# Surrogate-model predictions for real and hypothetical materials (not calculations)

With ML-r2SCAN, we obtain for Sr3PN (Pnma) a net magnetic moment μ of 0.000 μB/atom. Calculations on Rh5H3AgBrNO3S (C2/c) with ML-r²SCAN+SOC yield a SOC-induced spin-splitting parameter α (conduction band) of 0.0000 eV Å. Calculations on Zr4Sc6InGe4C2 (P-6m2) with ML-r2SCAN yield a ħω of the lowest plasmon of 15.8 eV. With ML-r²SCAN+rVV10, we obtain for the TeO2(100)/Rh(001) interface (remark: this method failed a lab check) a work of adhesion (lesser of the work of separation and twice the metal surface energy) of 1.27 J m-2. With ML-r²SCAN+rVV10, we obtain for CsMgSb (P4/nmm) (at 300 K) a median MFP of heat-carrying phonons of 24.3 nm. Calculations on IrPt2Ga (R-3m) with ML-r2SCAN yield an interband part of Im ε(ω) at a photon energy of 1 eV of 43.5. With ML-r²SCAN+rVV10, we obtain for Y3CSe2 (C2/c) a volume-normalised absorption cross-section of a small spherical particle in water over 400–700 nm of 10.2 μm²/μm³. Calculations on Ba2MnBr6 (P-31m) with ML-r²SCAN+U+rVV10 shifted to the HSE06 gap yield a long-wavelength Δn of 0.039.